{"formula": "cubic ordered Si0.125Ge0.875", "sg": "P-43m", "xc": "ML-r2SCAN", "vibrational contribution to the free energy at 1000 K [meV per atom]": -349}
{"formula": "trigonal CaMoSbO6", "sg": "P312", "xc": "ML-r2SCAN+U", "vibrational contribution to the free energy at 1000 K [meV per atom]": -209}
{"formula": "cubic Er2ZnS4", "sg": "Fd-3m", "xc": "ML-r2SCAN+rVV10", "vibrational contribution to the free energy at 1000 K [meV per atom]": -374}
{"formula": "Mg6Ni16N7", "sg": "Fm-3m", "xc": "ML-r2SCAN", "vibrational contribution to the free energy at 1000 K [meV per atom]": -270}
{"formula": "tetragonal LiV2In4", "sg": "I4/mmm", "xc": "ML-r2SCAN", "vibrational contribution to the free energy at 1000 K [meV per atom]": -423}
{"formula": "CuSnPS4", "sg": "Imma", "xc": "ML-r2SCAN", "vibrational contribution to the free energy at 1000 K [meV per atom]": -344}
{"formula": "YCoZn", "sg": "Pnma", "xc": "ML-r2SCAN", "vibrational contribution to the free energy at 1000 K [meV per atom]": -424}
{"formula": "rhombohedral LiLuS2", "sg": "R-3m", "xc": "ML-r2SCAN", "vibrational contribution to the free energy at 1000 K [meV per atom]": -357}
{"formula": "hexagonal HfGe2", "sg": "P6222", "xc": "ML-r2SCAN", "vibrational contribution to the free energy at 1000 K [meV per atom]": -416}
{"formula": "orthorhombic LiZnVO4", "sg": "Cmcm", "xc": "ML-r2SCAN", "vibrational contribution to the free energy at 1000 K [meV per atom]": -201}
{"formula": "tetragonal BaSrCu4Te4", "sg": "I4/mmm", "xc": "ML-r2SCAN+rVV10", "vibrational contribution to the free energy at 1000 K [meV per atom]": -540}
{"formula": "tetragonal Nb2RuPtSn2", "sg": "I-42d", "xc": "ML-r2SCAN", "vibrational contribution to the free energy at 1000 K [meV per atom]": -385}